Output of a DFT surrogate for known or invented materials (not calculations).

Au1 Si3 Sr2 in P6/mmm, No. 191; ML-r2SCAN; D(EF) 0.189 per eV per atom
Ge1 P4 Sn1 Zn2 in I-4, No. 82, v_{P} center, in the growth that favours it most; ML-r²SCAN with HSE06 band edges (remark: further charges may be stable); charge-state 0 formation energy (EF at the VB maximum) 1.71 eV
Cu5 Ni12 Pt2 Rh4 in Cm, No. 8; ML-r2SCAN; D_calc 11.1 g/cm3
YF3 in P63/m, Zr on Y's site; ML-r²SCAN with HSE06 band edges (remark: further charges may be stable); (-1/0) level's depth below the conduction band minimum 1.38 eV
Ba6 Cu2 Ge1 in C2/m, No. 12; ML-r2SCAN; absorption cross section per unit volume of a small sphere in water from 700 to 1350 nm 9.2 μm²/μm³
YAgTa in Pnma; ML-r2SCAN; ΘD 229 K
Sc2Al2CCl12F4 in P-62m; ML-r2SCAN; electron mass parallel to the c-axis 8.3 mₑ
Ba1 Bi1 Co3 Mn1 Se6 in Pna2₁, No. 33; ML-r²SCAN+rVV10; rate of change of the band gap with pressure -55 meV/GPa